Predictions of a model fitted to DFT (not calculations).

ML-r2SCAN run on Ba2ZnF6 (Cmce), (010) surface, from the bulk band edges finished: electron affinity = 1.46 eV
ML-HSE06 run on Cu2Ga2TeSe3(11-1) surface (C2, monoclinic), from the bulk band edges finished: electron affinity = 4.19 eV
ML-HSE06 run on Li3GaAl2O6(40-1) surface (C2/m, monoclinic), from the bulk band edges finished: electron affinity = -0.03 eV
ML-HSE06 run on Al6Ag3As2PS6(010) surface (Pc, monoclinic), from the bulk band edges finished: electron affinity = 3.57 eV
ML-r2SCAN run on Tl2Hf3OF12(10-14) surface (R-3m, rhombohedral), from the bulk band edges finished: electron affinity = 2.39 eV
ML-r2SCAN+rVV10 run on MnSe2O5(100) surface (C2/c, monoclinic), from the bulk band edges finished: electron affinity = 2.69 eV
ML-HSE06 run on Y2MgMoO6(1-11) surface (P-1, triclinic), from the bulk band edges finished: electron affinity = 3.19 eV
ML-r2SCAN run on Sr2Ta2O7 (Cmc21), (010) surface, from the bulk band edges finished: electron affinity = 3.40 eV
ML-r2SCAN run on barium metagermanate (BaGeO3) (P21, monoclinic), (001) surface plane, from the bulk band edges finished: electron affinity = 1.42 eV
ML-r2SCAN+U run on Pd3SbO8 (C2/m), (11-1) surface, from the bulk band edges finished: electron affinity = 6.49 eV
ML-HSE06 run on aluminum orthophosphate (AlPO4) (P21/c, monoclinic), (011) surface plane, from the bulk band edges finished: electron affinity = 2.19 eV
ML-HSE06 run on Sc4OS5(201) surface (C2/m, monoclinic), from the bulk band edges finished: electron affinity = 5.09 eV
ML-r2SCAN run on antimony(III,V) oxide (SbO2) (P21/c, monoclinic), (10-2) surface plane, from the bulk band edges finished: electron affinity = 4.00 eV
ML-r2SCAN run on YBiO4(021) surface (C2/c, monoclinic), from the bulk band edges finished: electron affinity = 5.88 eV
ML-r2SCAN+U run on Fr3MnF7 (P4/mbm), (201) surface, from the bulk band edges finished: electron affinity = 3.84 eV
ML-r2SCAN run on Ba4CaSi2N6(010) surface (Fddd, orthorhombic), from the bulk band edges finished: electron affinity = 0.08 eV